Estimated by a model fitted to DFT

α-Al2O3 (R-3c), Li on Al's site next to Ti on Al's site
functional: surrogate HSE06
binding energy (positive if they attract) (Li_Al(-1) + Ti_Al(+1) → Li_Al–Ti_Al(0)): 0.87 eV

GaN, tin-carbon pair (Sn_Ga–Cᵢ)
functional: surrogate HSE06
remark: shallow levels aren't counted
transition level above valence band (+2/+1): 1.29 eV

rutile SnO₂ (#136), aluminum-silicon pair (AlSn–SiSn)
functional: ML-predicted HSE06
binding energy (positive if they attract) (Al_Sn(+1) + Si_Sn(+1) → Al_Sn–Si_Sn(+2)): 0.4 eV

monoclinic ZrO₂ (#14), sulfur-nickel pair (S_O–Niᵢ)
functional: surrogate HSE06
binding energy (positive if they attract) (between neutral defects): 0.56 eV